Machine-learning estimates for possibly hypothetical materials (not simulated directly)

ML-DFT-r2SCAN run on largely disordered CaMo on amorphous ZrO2 with 7 O/nm² between them (remark: a learned potential made the glass; this method failed a lab check) finished: effective work function = 3.49 eV
ML-DFT-r2SCAN run on largely disordered ScTa/a-HfO2 interface, with 2 O/nm² at the interface (remark: a learned potential made the glass; this method failed a lab check) finished: effective work function = 3.52 eV
ML-DFT-r2SCAN run on NiZn/a-HfO2 interface (remark: a learned potential made the glass; this method failed a lab check) finished: effective work function = 3.85 eV
ML-DFT-r2SCAN run on Be3Co/a-ZrO2 interface (remark: a learned potential made the glass; this method failed a lab check) finished: effective work function = 3.74 eV
ML-DFT-r2SCAN run on crystalline W3Mg/a-HfO2 interface (remark: a learned potential made the glass; this method failed a lab check) finished: effective work function = 3.82 eV
ML-DFT-r2SCAN run on Ru3V on amorphous ZrO2 with 2 O/nm² between them (remark: a learned potential made the glass; this method failed a lab check) finished: effective work function = 4.38 eV
ML-DFT-r2SCAN run on Au3W/a-Al2O3 interface (remark: a learned potential made the glass; this method failed a lab check) finished: effective work function = 4.72 eV
ML-DFT-r2SCAN run on crystalline W3Mo/a-ZrO2 interface (remark: a learned potential made the glass; this method failed a lab check) finished: effective work function = 3.99 eV
ML-DFT-r2SCAN run on Co3Pt/a-ZrO2 interface (remark: a learned potential made the glass; this method failed a lab check) finished: effective work function = 4.56 eV
ML-DFT-r2SCAN run on LuW/a-HfO2 interface (remark: a learned potential made the glass; this method failed a lab check) finished: effective work function = 3.33 eV
ML-DFT-r2SCAN run on IrNb/a-Al2O3 interface, with 4.5 O/nm² at the interface (remark: a learned potential made the glass; this method failed a lab check) finished: effective work function = 4.63 eV
ML-DFT-r2SCAN run on Bi3Hf on amorphous ZrO2 (remark: a learned potential made the glass; this method failed a lab check) finished: effective work function = 3.89 eV